Surrogate-model predictions

Q: What does ML-predicted r2SCAN+rVV10 give for a film of tetragonal V8N(110) on tetragonal Nd2O2Te(103) (remark: this method failed a lab check: work of separation)?
A: The work of separation is 2.03 J/m².

Q: What does ML-predicted r2SCAN+rVV10 give for a film of trigonal Sb2Te(0001) on orthorhombic Cu2SnTe3(101)?
A: The work of separation is 0.5 J/m².

Task: estimate the ML-predicted r2SCAN+rVV10 result for a film of orthorhombic ZnSiN2(010) on trigonal BaSb2O6(10-11).
Answer: work of separation 1.93 J/m²

Q: What does ML-predicted r2SCAN+rVV10 give for a La(111)/brookite-structured TiO2(001) stack (remark: this method failed a lab check: a work of adhesion's change between two substrates)?
A: The work of separation is 2.14 J/m².

Q: What does ML-predicted r2SCAN+rVV10 give for a film of tetragonal MnAl(001) on hexagonal Zr5Si3(10-10)?
A: The work of separation is 3.83 J/m².

Task: estimate the ML-predicted r2SCAN+rVV10 result for Pbcn Rh2O3(100) on Cmc21 Bi2GeO5(100).
Answer: work of separation 2.11 J/m²

Task: estimate the ML-predicted r2SCAN+rVV10 result for a film of orthorhombic SrCaSi(001) on ilmenite-type CaSnO3(0001).
Answer: work of separation 1.12 J/m²

Q: What does ML-predicted r2SCAN+rVV10 give for a film of cubic CoSi2(110) on cubic ZrB12(110)?
A: The work of separation is 3.94 J/m².

Task: estimate the ML-predicted r2SCAN+rVV10 result for a film of CrSi2-type TaGe2(10-11) on tetragonal MoO2(001).
Answer: work of separation 1.81 J/m²

Q: What does ML-predicted r2SCAN+rVV10 give for a TiAl(101)/La-ended La2SiO5(010) stack (remark: this method failed a lab check: a work of adhesion's change between two substrates)?
A: The work of separation is 1.46 J/m².

Q: What does ML-predicted r2SCAN+rVV10 give for a film of MAX-phase Zr2InN(0001) on α-Ga(100)?
A: The work of separation is 3.6 J/m².

Q: What does ML-predicted r2SCAN+rVV10 give for a film of Chevrel-phase Mo3Te4(01-12) on tetragonal Th2N2Te(101) (remark: this method failed a lab check: work of separation)?
A: The work of separation is 0.61 J/m².

Task: estimate the ML-predicted r2SCAN+rVV10 result for a film of tetragonal AgGaSe2(101) on half-Heusler NbFeSb(110).
Answer: work of separation 1.66 J/m²

Task: estimate the ML-predicted r2SCAN+rVV10 result for a film of cubic Ir(100) on cubic CsBr(100) (remark: this method failed a lab check: work of separation).
Answer: work of separation 0.71 J/m²

Q: What does ML-predicted r2SCAN+rVV10 give for a film of hexagonal NiAs(10-10) on cubic ScPd3(110)?
A: The work of separation is 2.67 J/m².

Q: What does ML-predicted r2SCAN+rVV10 give for a film of hexagonal ZnO(0001)B on cubic HgF2(111)?
A: The work of separation is 1.9 J/m².

Task: estimate the ML-predicted r2SCAN+rVV10 result for a film of cubic CoGa(111) on monoclinic NbAs2(20-1).
Answer: work of separation 3 J/m²

Q: What does ML-predicted r2SCAN+rVV10 give for a film of MAX-phase Ti2GaN(0001) on B1 KF(100) (remark: this method failed a lab check: work of separation)?
A: The work of separation is 0.34 J/m².

Task: estimate the ML-predicted r2SCAN+rVV10 result for a film of 6H SiC(0001)A on cubic MgRh2O4(111).
Answer: work of separation 5.33 J/m²

Q: What does ML-predicted r2SCAN+rVV10 give for an AgMg(110)/Si2N2O(010) stack (remark: this method failed its lab check)?
A: The work of separation is 1.65 J/m².

Task: estimate the ML-predicted r2SCAN+rVV10 result for a film of trigonal Sm2O2Se(01-11) on cubic ZnSe(110).
Answer: work of separation 0.49 J/m²

Q: What does ML-predicted r2SCAN+rVV10 give for a film of tetragonal Pr2O2Te(101) on rhombohedral Bi2Te3(0001)?
A: The work of separation is 0.4 J/m².

Task: estimate the ML-predicted r2SCAN+rVV10 result for a film of trigonal Er2O2Se(0001) on trigonal HfSe2(0001).
Answer: work of separation 0.47 J/m²

Q: What does ML-predicted r2SCAN+rVV10 give for a film of α-W(110) on tetragonal KAlF4(001) (remark: this method failed a lab check: work of separation)?
A: The work of separation is 0.15 J/m².